## InV2Ti in P4_2/mmc
ML-r²SCAN results
reflectivity (550 nm): 53.0 %

## Ir3Sn2P in Cmcm
ML-r²SCAN results
atomization energy per atom with SOC: 5.14 eV/atom

## NaBa3Be3B3O9F4 in R3m
ML-r²SCAN results
minimum lattice contribution to the thermal conductivity: 1.10 W/m·K

## AlHf2Te4 in C2/m
ML-r²SCAN+rVV10 results
interband ε_2 at 2 eV: 8.5